BiAg2Na4As in Pc by ML-r²SCAN+rVV10 → effective mass (holes) 0.66 m_0
Ga2In2MgO7 in P63mc by ML-r2SCAN meta-GGA → effective mass (holes) 4.1 m_0
K6HF5 in C2/m by ML-r2SCAN meta-GGA → effective mass (holes) 17.8 m_0
TcBa2NaH6 in Fm-3m by ML-r2SCAN meta-GGA → effective mass (holes) 6.7 m_0
Fe11O16 in Fmmm by ML-r²SCAN+U → effective mass (holes) 3.07 m_0
RhLiCs2Cl6 in P-3m1 by ML-r²SCAN+rVV10 → effective mass (holes) 6.0 m_0
K4CdPu3O12 in P63mc by ML-r²SCAN+U → effective mass (holes) 5.6 m_0
Dy2FeAsO7 in Imma by ML-r²SCAN+U → effective mass (holes) 1.92 m_0
GaGeAsS in P3m1 by ML-r²SCAN+rVV10 → effective mass (holes) 0.34 m_0
AlNbPa2Eu2Ra4O16 in P21/c by ML-r2SCAN meta-GGA → effective mass (holes) 6.8 m_0
Ag2Cu2ZrSe4 in P-1 by ML-r2SCAN meta-GGA → effective mass (holes) 0.71 m_0
CaCd2O3 in Cmc21 by ML-r2SCAN meta-GGA → effective mass (holes) 2.76 m_0
ZnMoN2 in P63mc by ML-HSE06 with spin–orbit coupling → effective mass (holes) 0.51 m_0
Be4Sr3Ba3O10 in P4/mmm by ML-r2SCAN meta-GGA → effective mass (holes) 2.14 m_0
Cu3NaSe2 in R-3m by ML-r2SCAN meta-GGA → effective mass (holes) 0.79 m_0
C24H34Mo4O6 in P-1 by ML-r²SCAN+rVV10 → effective mass (holes) 19.3 m_0
SnBeCuO4 in Imma by ML-r2SCAN meta-GGA → effective mass (holes) 3.6 m_0
GdKFr2F6 in Fm-3m by ML-r²SCAN+rVV10 → effective mass (holes) 11.6 m_0
OsP12O20 in I23 by ML-r²SCAN, averaged at 300 K, over all directions → average hole effective mass 6.1 m_0
BaCa7Y8Se16F8 in P21/m by ML-r2SCAN meta-GGA → effective mass (holes) 0.85 m_0
Mo2U4K3CuO20 in P-1 by ML-r2SCAN meta-GGA → effective mass (holes) 11.4 m_0
ScY2Gd2KO8 in P213 by ML-r2SCAN meta-GGA → effective mass (holes) 6.1 m_0
YAgLa2Se5 in P-1 by ML-r²SCAN+rVV10 → effective mass (holes) 0.65 m_0
C19H15O2P in P-1 by ML-r²SCAN+rVV10 → effective mass (holes) 10.8 m_0